Predictions of a model fitted to DFT for real and hypothetical materials

When Al5Zn2Cr5Ni3O20 (P-1) is calculated with ML-r2SCAN+U and HSE06, the static relative permittivity is 9.2.